# Approximate values from a learned model for real and hypothetical materials

a-Ni89N11 (at.%); ML-r2SCAN meta-GGA (remark: a learned potential made the glass); volumetric mass density: 8.54 g cm⁻³
amorphous Si42Se39Te19; ML-r2SCAN+rVV10 (remark: a learned potential made the glass); volumetric mass density: 3.54 g cm⁻³
a-Nb2O5–B2O3–ZrO2–In2O3 (50 mol% Nb2O5, 32.4 mol% B2O3, 14.8 mol% ZrO2, 2.8 mol% In2O3); ML-r2SCAN+rVV10 (remark: a learned potential made the glass); volumetric mass density: 3.80 g cm⁻³
amorphous Te69La25Ti6 oxide; ML-r2SCAN+rVV10 (remark: a learned potential made the glass); volumetric mass density: 5.53 g cm⁻³
a-Pt4B14P82 (at.%); ML-r2SCAN meta-GGA (remark: a learned potential made the glass); volumetric mass density: 3.58 g cm⁻³
a-P2O5–TiO2–HfO2 (23.5 mol% P2O5, 44.4 mol% TiO2, 32.1 mol% HfO2); ML-r2SCAN+rVV10 (remark: a learned potential made the glass); volumetric mass density: 4.50 g cm⁻³
amorphous Zn62Ga27W11 oxide; ML-r2SCAN+rVV10 (remark: a learned potential made the glass); volumetric mass density: 5.74 g cm⁻³
amorphous Ti77Nb23; ML-r2SCAN meta-GGA (remark: a learned potential made the glass); volumetric mass density: 5.54 g cm⁻³
a-La2O3–TeO2–SiO2 (30.7 mol% La2O3, 49.7 mol% TeO2, 19.6 mol% SiO2); ML-r2SCAN+rVV10 (remark: a learned potential made the glass); volumetric mass density: 5.48 g cm⁻³
amorphous Co86Zr11Hf3 alloy (at.%); ML-r2SCAN meta-GGA (remark: a learned potential made the glass); volumetric mass density: 8.88 g cm⁻³
a-HfO2-SiO2-ZrO2 (molar ratio 65:30:5); ML-r2SCAN+rVV10 (remark: a learned potential made the glass); volumetric mass density: 7.02 g cm⁻³
a-Ge10Sb19Se71 (at.%); ML-r2SCAN+rVV10 (remark: a learned potential made the glass); volumetric mass density: 4.71 g cm⁻³